Estimated by a model fitted to DFT

With ML-predicted HSE06 hybrid DFT, we obtain for the Li–Ti complex (Li_Zn–Ti_In) in monoclinic indium gallium zinc oxide (space group No. 10) (ordered alloy) an Eb for Li_Zn^× + Ti_In^• ⇌ (Li_Zn–Ti_In)^• (positive if bound) of 0.09 eV.
Calculations on the As–Lu complex (As_Hf–Lu_Hf) in ferroelectric orthorhombic hafnium(IV) oxide with ML-HSE06 hybrid DFT yield an Eb for As_Hf′′′ + Lu_Hf′ ⇌ (As_Hf–Lu_Hf)′′′′ (positive if bound) of -0.21 eV.
Calculations on the Ag–Y complex (Ag_Ge–Y_Ge) in α-quartz germanium(IV) oxide with ML-estimated HSE06 hybrid DFT yield an Eb for neutral pair from neutral constituents (positive if bound) of 1.76 eV.
Calculations on the Hf–Cr complex (Hf_Si–Cr_i) in β-trisilicon tetranitride (space group No. 176) with ML-HSE06 hybrid DFT yield an Eb for Hf_Si^× + Cr_i^••• ⇌ (Hf_Si–Cr_i)^••• (positive if bound) of 0.37 eV.
Calculations on the Cl–Mo complex (Cl_O–Mo_Zr) in monoclinic zirconium(IV) oxide with ML-HSE06 hybrid DFT yield an Eb for EF at midgap (positive if bound) of -0.14 eV.
Calculations on migration of the P_Ni–v_Ni pair in fcc nickel (space group No. 225) with ML-predicted r2SCAN meta-GGA yield a migration barrier of 1.18 eV.
With estimated HSE06 hybrid DFT, we obtain for the As–K complex (As_O–K_i) in β-gallium sesquioxide (space group No. 12) an Eb for EF at the CBM (positive if bound) of 0.57 eV.
Calculations on S migration by the interstitial mechanism in Cu2O (space group Pn-3m) (cuprite, charge +2) with ML-estimated r2SCAN meta-GGA yield a migration barrier of 0.74 eV.
With estimated HSE06 hybrid DFT, we obtain for the As–Si complex (As_O–Si_Hf) in monoclinic hafnium zirconate (space group No. 7) (ordered alloy) (remark: shallow levels aren't counted) an E(3+/+) - E_VBM of 2.49 eV.
With ML-HSE06 hybrid DFT, we obtain for F on P's site next to Li on In's site in zinc-blende InP (space group F-43m) an Eb for F_P^•• + Li_In′′ ⇌ (F_P–Li_In)^× (positive if bound) of 2.07 eV.
Calculations on Ag_i migration in zircon-type hafnium(IV) silicate (space group No. 141) (+2 charge state) with ML-HSE06 hybrid DFT yield a migration barrier of 0.3 eV.
With estimated HSE06 hybrid DFT, we obtain for the Nb–vacancy complex (Nb_Si–v_Si) in low quartz (silicon(IV) oxide) an Eb for neutral pair from neutral constituents (positive if bound) of 4.75 eV.
Calculations on the Br–N complex (Br_Te–N_i) in zinc-blende cadmium(II) telluride with surrogate HSE06 hybrid DFT (remark: shallow levels aren't counted) yield an E(+/0) - E_VBM of 0.2 eV.
Calculations on the vacancy–Na complex (v_Si–Na_i) in sinoite (disilicon dinitride oxide) with surrogate HSE06 hybrid DFT yield an Eb for v_Si^× + Na_i^• ⇌ (v_Si–Na_i)^• (positive if bound) of 1.02 eV.
Calculations on the Al–Na complex (Al_Mg–Na_i) in rock-salt magnesium monoxide with estimated HSE06 hybrid DFT yield an Eb for neutral pair from neutral constituents (positive if bound) of 0.06 eV.
Calculations on W_i migration in orthorhombic yttrium(III) fluoride (space group No. 62) (+1 charge state) with ML-predicted r2SCAN meta-GGA yield a migration barrier of 1.52 eV.